Surrogate-model predictions

Compound, Functional, Remark, Result
monoclinic CoGe(100)/hexagonal VB₂(101̄2) stack, surrogate r²SCAN+rVV10, -, interface separation energy 3.6 J m-2
anti-ThCr2Si2-type La₂BiO₂(101)/monoclinic BiVO₄(110) stack, surrogate r²SCAN+rVV10, this method failed a lab check: work of separation, interface separation energy 1.3 J m-2
hexagonal Sc₅Ge₃(101̄0)/cubic MgAl₂O₄(110) stack, surrogate r²SCAN+rVV10, this method failed a lab check: work of separation, interface separation energy 2.5 J m-2
tetragonal WB(001)/tetragonal SrGa₄(103) stack, surrogate r²SCAN+rVV10, -, interface separation energy 2.2 J m-2
body-centered tetragonal In(101)/hexagonal SrPd₅(112̄1) stack, surrogate r²SCAN+rVV10, -, interface separation energy 2.7 J m-2
cubic C(111)/orthorhombic Ca₃SiO(001) stack, surrogate r²SCAN+rVV10, -, interface separation energy 1.8 J m-2
D03 LaMg₃(100)/cubic Nb₃Sn(100) stack, surrogate r²SCAN+rVV10, -, interface separation energy 2.6 J m-2
tetragonal Cr₅B₃(101)/L12 NbRh₃(110) stack, surrogate r²SCAN+rVV10, -, interface separation energy 5.2 J m-2
Pb(111) bonded to Mo₅Si₃(101), surrogate r²SCAN+rVV10, "this method has passed no lab check, and failed one on pairs that react", work of interfacial separation per unit area 1.9 J m-2
Ir(111) on CaZrO3(001) (orthorhombic perovskite structure), surrogate r²SCAN+rVV10, this method failed a lab check: a work of adhesion's change between two substrates, work of interfacial separation per unit area 1.5 J m-2
Pm-3m HfIr3(111) on Fm-3m Mg2Sn(110), surrogate r²SCAN+rVV10, this method failed a lab check: work of separation, interface separation energy 2.8 J m-2
Fm-3m Au(111) on Pm-3m LaZn(100), surrogate r²SCAN+rVV10, -, interface separation energy 2.9 J m-2
V(110) on CaF2(110) (fluorite structure), surrogate r²SCAN+rVV10, this method failed a lab check: a work of adhesion's change between two substrates, work of interfacial separation per unit area 0.7 J m-2
orthorhombic TiGe₂(111)/NaCl-type NdS(100) stack, surrogate r²SCAN+rVV10, -, interface separation energy 1.2 J m-2
Cu(001) bonded to C-terminated Ti₃AlC(111), surrogate r²SCAN+rVV10, "this method has passed no lab check, and failed one on pairs that react", work of interfacial separation per unit area 3.5 J m-2
tetragonal Ba₂ZrO₄(001)/cubic InAs(110) stack, surrogate r²SCAN+rVV10, -, interface separation energy 0.6 J m-2
Bi(0001) on LaInO3(001) (orthorhombic perovskite structure), surrogate r²SCAN+rVV10, this method failed a lab check: a work of adhesion's change between two substrates, work of interfacial separation per unit area 0.5 J m-2
monoclinic Ga₄GeO₈(001)/cubic RbCaF₃(110) stack, surrogate r²SCAN+rVV10, -, interface separation energy 1.4 J m-2
Fm-3m NbN(100) on P63/mmc Co(0001), surrogate r²SCAN+rVV10, -, interface separation energy 2.9 J m-2
P-4m2 Si3Ge(110) [diamond structure (100)] on Cmcm Sr2Ta2O7(010), surrogate r²SCAN+rVV10, -, interface separation energy 0.6 J m-2
F-43m ZnS(111)A on P-3m1 Sm2O2S(0001), surrogate r²SCAN+rVV10, -, interface separation energy 0.8 J m-2
Im-3m Nb(110) on P63/mmc CaIn2P2(0001), surrogate r²SCAN+rVV10, this method failed a lab check: work of separation, interface separation energy 2.4 J m-2
orthorhombic MoP₂(021)/trigonal ZrSe₂(0001) stack, surrogate r²SCAN+rVV10, this method failed a lab check: work of separation, interface separation energy 0.4 J m-2
Cmcm ZrGe2(010) on P63/mmc Nb2AlC(0001), surrogate r²SCAN+rVV10, -, interface separation energy 4.8 J m-2